Values estimated by a neural network for real and hypothetical materials.

ML-r2SCAN gives Hf2Al3Pt4 [P63/mmc] an interband contribution to ε2 at 1.5 eV of 21.3.

ML-r2SCAN gives Hf3Rh2PdZn2Al [Amm2] an interband contribution to ε2 at 1.5 eV of 19.4.

ML-r2SCAN gives TaPd8Au2 [C2/m] an interband contribution to ε2 at 1.5 eV of 40.6.

ML-r2SCAN gives CaMg10ScRh2 [P4/mmm] an interband contribution to ε2 at 1.5 eV of 18.1.

ML-r2SCAN predicts that Ni5Cd2SnB2 [P4/mbm] has an interband contribution to ε2 at 1.5 eV of 18.8.

ML-r2SCAN gives YMg2N2 [P-3m1] an interband contribution to ε2 at 1.5 eV of 1.51.

ML-r2SCAN gives Y2Ga9Ni6SnRu4 [P-4m2] an interband contribution to ε2 at 1.5 eV of 25.7.

ML-r2SCAN gives Si2ZnGa [Cmme] an interband contribution to ε2 at 1.5 eV of 12.1.